ML-DFT-r2SCAN gives a single Al ↔ Ge site swap in Al2GeO5 in Cmcm (charge: 0) a ΔE for site exchange of a nearby atom pair of 0.35 eV.
ML-DFT-r2SCAN predicts that a single Ga ↔ Pd site swap in Y4Pd3Ga in R-3m (charge: 0) has a ΔE for site exchange of a nearby atom pair of 0.08 eV.
ML-DFT-r2SCAN gives a single Te ↔ Ge site swap in ordered GeTe0.5Se0.5 in Pmc21 (charge: 0) a ΔE for site exchange of a nearby atom pair of 1.07 eV.
ML-DFT-r2SCAN predicts that In and Mg on each other's sites in MgIn3 in I4/mmm (charge: 0) has a ΔE for site exchange of a nearby atom pair of 0.22 eV.